Estimates for ideal, clean interfaces

{"compound": "cubic Cu (100) on a cubic LuMg (111) substrate", "method": "ML-estimated r2SCAN+rVV10", "work of interfacial separation [J/m2]": 2.82}
{"compound": "TaN (11-20) [P-62m] on an orthorhombic WP2 (010) substrate", "method": "ML-estimated r2SCAN+rVV10", "work of interfacial separation [J/m2]": 1.28}
{"compound": "tetragonal Bi2O2Se (101) on a tetragonal ScPO4 (100) substrate", "method": "ML-estimated r2SCAN+rVV10", "work of interfacial separation [J/m2]": 0.43}
{"compound": "orthorhombic SiS2 (010) on a rhombohedral LiCoO2 (10-14) substrate", "method": "ML-estimated r2SCAN+rVV10", "work of interfacial separation [J/m2]": 0.41}
{"compound": "tetragonal TaRu (101) on an orthorhombic PtGe2 (101) substrate", "method": "ML-estimated r2SCAN+rVV10", "work of interfacial separation [J/m2]": 3.57}
{"compound": "SiC (11−20) (4H type) with a Rh (111) overlayer", "method": "ML-estimated r2SCAN+rVV10", "remark": "this method failed its lab check", "work of separation (WoS) [J/m2]": 3.84}
{"compound": "cubic CsCl (100) on a cubic LiCl (100) substrate", "method": "ML-estimated r2SCAN+rVV10", "work of interfacial separation [J/m2]": 0.16}
{"compound": "Pt-terminated delafossite-structured PtCoO2 (0001) with a Li (110) overlayer", "method": "ML-estimated r2SCAN+rVV10", "remark": "this method has passed no lab check, and failed one on pairs that react", "work of separation (WoS) [J/m2]": 3.75}
{"compound": "R-3m Bi2GeTe4(0001) on Fm-3m PbSe(100)", "method": "ML-estimated r2SCAN+rVV10", "work of interfacial separation [J/m2]": 0.3}
{"compound": "cubic Ir (100) on a tetragonal Zr9S2 (001) substrate", "method": "ML-estimated r2SCAN+rVV10", "work of interfacial separation [J/m2]": 6.14}
{"compound": "Fm-3m Ag(110) on R-3m CaGa2As2(11-20)", "method": "ML-estimated r2SCAN+rVV10", "remark": "this method failed a lab check: work of separation", "work of interfacial separation [J/m2]": 1.35}
{"compound": "cubic VTc (110) on a rhombohedral KSmS2 (10-14) substrate", "method": "ML-estimated r2SCAN+rVV10", "remark": "this method failed a lab check: work of separation", "work of interfacial separation [J/m2]": 1.61}
{"compound": "cubic Ir (111) on a monoclinic Te2O5 (001) substrate", "method": "ML-estimated r2SCAN+rVV10", "remark": "this method failed a lab check: work of separation", "work of interfacial separation [J/m2]": 1.39}
{"compound": "Pb-terminated tetragonal perovskite-structured PbTiO3 (100) with a Pd (001) overlayer", "method": "ML-estimated r2SCAN+rVV10", "remark": "this method failed a lab check: a work of adhesion's change between two substrates", "work of separation (WoS) [J/m2]": 1.18}
{"compound": "I41/amd YSi2(101) on P21/c Pb2O3(100)", "method": "ML-estimated r2SCAN+rVV10", "remark": "this method failed a lab check: work of separation", "work of interfacial separation [J/m2]": 2.73}
{"compound": "tetragonal Hf3Si2 (111) on a tetragonal Ba2TiSi2O8 (110) substrate", "method": "ML-estimated r2SCAN+rVV10", "remark": "this method failed a lab check: work of separation", "work of interfacial separation [J/m2]": 1.85}